La₄Y₈Te₉S₃ in #139
functional: ML-r2SCAN meta-GGA
formation energy per atom: -1.81 eV per atom

Y₂Au₃In₄Ge in #115
functional: ML-r2SCAN meta-GGA
formation energy per atom: -0.49 eV per atom

Ca₆RuO₁₂ in #148
functional: ML-r2SCAN meta-GGA
formation energy per atom: -2.32 eV per atom

MgMnPd₂O₆ in #146
functional: ML-r²SCAN+U
formation energy per atom: -1.39 eV per atom